ML-r2SCAN+rVV10 gives Se22H24N2O8 (P-1) an electron band mass of 1.93 m₀.
ML-HSE06 with spin-orbit coupling where it matters, over all directions predicts that Zn19In10Te34 (zinc indium telluride) (R3) has an electron band mass of 0.185 m₀.
ML-r2SCAN+rVV10 predicts that RbNaCeBr6 (P-31c) has an electron band mass of 48 m₀.
ML-r²SCAN gives KRbGdTaO5 (P4/nmm) an electron band mass of 0.74 m₀.
ML-r2SCAN+rVV10 predicts that CrSiSe3 (R-3) has an electron band mass of 0.97 m₀.
ML-r2SCAN+rVV10 gives Cs3AgI4 (cesium silver iodide) (Cmmm) an electron band mass of 0.40 m₀.
ML-r²SCAN predicts that Na2CuF4 (sodium copper fluoride) (I4/mmm) has an electron band mass of 2.9 m₀.
ML-r2SCAN+rVV10 predicts that N18H6Mn3O12 (P21/c) has an electron band mass of 9.1 m₀.
ML-r2SCAN+rVV10 gives Mg6Bi3As (magnesium bismuth arsenide) (P-1) an electron band mass of 0.129 m₀.
ML-r²SCAN predicts that CaAl2Tl3P17 (calcium aluminum thallium phosphide) (Pmma) has an electron band mass of 0.60 m₀.
ML-r2SCAN+rVV10 gives RbAgBrCl (Cmcm) an electron band mass of 0.37 m₀.
ML-r2SCAN+rVV10 gives Tl2Nb2P2Se11 (P-1) an electron band mass of 2.03 m₀.
ML-r²SCAN gives Na3Mn2Ir3PbI18 (P312) an electron band mass of 1.52 m₀.
ML-r²SCAN predicts that Cs2Co2O5 (cesium cobalt oxide) (Cmcm) has an electron band mass of 15.8 m₀.
ML-r2SCAN+U predicts that Ba2Sm4ZnCuO10 (Immm) has an electron band mass of 10.6 m₀.
ML-r²SCAN gives RhSbS (Pca21) an electron band mass of 1.08 m₀.
ML-r2SCAN+U gives Cs2PbMnF6 (cesium lead manganese fluoride) (C2) an electron band mass of 1.03 m₀.
ML-r²SCAN gives Ga2FeInSe4 (gallium iron indium selenide) (I-42m) an electron band mass of 1.47 m₀.
ML-r2SCAN+rVV10 gives LaSbS3 (C2/c) an electron band mass of 1.21 m₀.
ML-HSE06 with spin-orbit coupling where it matters, over all directions predicts that Sb2OSe2 (Pnma) (carriers: electrons) has an electron band mass of 0.32 m₀.
ML-r2SCAN+rVV10 predicts that C10H3Cl6NO (P21) has an electron band mass of 5.4 m₀.
ML-r2SCAN+rVV10 gives CsBa7Bi3Se3 (R3) an electron band mass of 0.40 m₀.
ML-r2SCAN+rVV10 predicts that CsBSe2 (C2/c) has an electron band mass of 1.16 m₀.
ML-HSE06 with spin-orbit coupling where it matters, over all directions gives KBa2AsO (Pnma) an electron band mass of 0.35 m₀.
ML-r²SCAN gives Rb3NdV2O8 (Pm) an electron band mass of 4.1 m₀.
ML-r2SCAN+rVV10, without spin-orbit coupling, over all directions gives Ca2GeS4 (Pnma) an electron band mass of 1.09 m₀.
ML-r2SCAN+rVV10 predicts that Li9BiSb2Se9 (C2) has an electron band mass of 0.45 m₀.
ML-r2SCAN+rVV10 predicts that Ge13H14AgBrN2O4S2 (P-1) has an electron band mass of 1.56 m₀.
ML-r2SCAN+rVV10 gives Zn3SbI3 (Pm) an electron band mass of 0.230 m₀.
ML-r²SCAN predicts that Na2IrSeO6 (R3) has an electron band mass of 11.6 m₀.
ML-r²SCAN predicts that Rb3AgZn2F8 (rubidium silver zinc fluoride) (P-3m1) has an electron band mass of 0.57 m₀.
ML-r²SCAN predicts that KCaIrH6 (potassium calcium iridium hydride) (C2) has an electron band mass of 0.89 m₀.